Surrogate-model predictions

Q: What does surrogate HSE give for O on a lattice site paired with F on a lattice site in diamond-cubic Ge (remark: shallow levels aren't counted)?
A: The (-/0) acceptor level above the valence band is 0.73 eV.

Q: What does estimated HSE give for a Cr interstitial paired with a Sn atom occupying a Ga lattice site in wurtzite GaN (space group P63mc, No. 186) (remark: shallow levels aren't counted)?
A: The (+/2+) double donor level above the valence band is 2.13 eV.

Q: What does ML-HSE give for Be on C's site next to Pd on C's site in C (space group Fd-3m)?
A: The binding energy ((Be_C-Pd_C)^0 from Be_C^- + Pd_C^+, positive = bound) is 5.75 eV.

Q: What does surrogate HSE give for Zn on Ga's site next to interstitial Cl in beta-Ga2O3 (space group C2/m) (remark: shallow levels aren't counted)?
A: The (-/0) acceptor level below the conduction band is 0.9 eV.

Q: What does ML-predicted HSE give for a H interstitial paired with a C atom occupying an O lattice site in wurtzite BeO (space group P63mc, No. 186) (remark: shallow levels aren't counted)?
A: The (-/0) acceptor level above the valence band is 3.39 eV.

Task: estimate the estimated HSE result for a Hf atom occupying a La lattice site paired with a C atom occupying an O lattice site in hexagonal La2O3.
Answer: binding energy (neutral defects, positive = bound) 2.58 eV

Task: estimate the ML-estimated HSE result for Cl on C's site next to S on C's site in 4H-SiC (space group P63mc).
Answer: binding energy ((Cl_C-S_C)^+ from Cl_C^0 + S_C^+, positive = bound) 0.85 eV

Task: estimate the ML-estimated HSE result for a Ta atom occupying a Ga lattice site paired with a Nb atom occupying a Zn lattice site in monoclinic InGaZnO4 (space group P2/m, No. 10) (ordered alloy structure) (remark: shallow levels aren't counted).
Answer: (3+/4+) transition level below the conduction band 0.99 eV